Machine-learning estimates, not calculations

compound, symmetry, case, method, remark, result
rhombohedral perovskite LaAlO3, -, Sc on Al's site next to Si on La's site, ML-estimated HSE06, shallow levels aren't counted, +3/+2 thermodynamic level (from VBM) 0.01 eV
monoclinic ZrO2, -, first-neighbour pair formed by F at a site normally held by O and a single Ba atom replacing Zr, estimated HSE06, shallow levels aren't counted, ε(+2/+1) above the valence band maximum 0.51 eV
sapphire (Al2O3), -, zirconium replacing an aluminum atom beside antimony substituting for aluminum, estimated HSE06, shallow levels aren't counted, location of ε(+1/0) above the valence band edge 5.88 eV
A-La2O3, -, P_La-S_O complex, surrogate HSE06, shallow levels aren't counted, +2/0 level relative to the VBM 3.8 eV
"SiGe, ordered as zinc blende (the real alloy is random)", -, Ga on Si's site next to interstitial Fe, ML-HSE06, shallow levels aren't counted, transition level above valence band (+1/0) 0.02 eV
HfZrO4, Pc, "substitutional Ta on the Hf site paired with Be occupying one Hf site at nearest-neighbour distance, an ordered alloy", ML-predicted HSE06, shallow levels aren't counted, position of the -3/-5 level above the VBM 5.35 eV
HfO2, Pca21, C at an interstitial site paired with Nb at a site normally held by Hf at nearest-neighbour distance, surrogate HSE06, shallow levels aren't counted, ε(-3/-4) referenced to the valence band edge 5.73 eV
fluorite CeO2, -, C on Ce's site next to F on O's site, estimated HSE06, shallow levels aren't counted, +1/-1 ionization level above the VBM 2.85 eV
zinc-blende ZnS, F-43m, vacancy on the S sublattice paired with one Sn atom in place of a host Zn atom at nearest-neighbour distance, ML-HSE06, shallow levels aren't counted, transition level above valence band (0/-1) 2.95 eV
α-quartz SiO2, -, one Ca atom in place of a host Si atom as a nearest neighbour of an interstitial O atom, ML-estimated HSE06, shallow levels aren't counted, transition level above valence band (+1/0) 1.37 eV
quartz-type GeO2, -, La on Ge's site next to a vacancy of Ge, ML-estimated HSE06, shallow levels aren't counted, thermodynamic charge transition level (0/-1) from the valence band 2.42 eV
wurtzite GaN, P63mc, "extra, interstitial Na atom beside an O_N substitution", ML-estimated HSE06, shallow levels aren't counted, position of the +2/0 level above the VBM 3.04 eV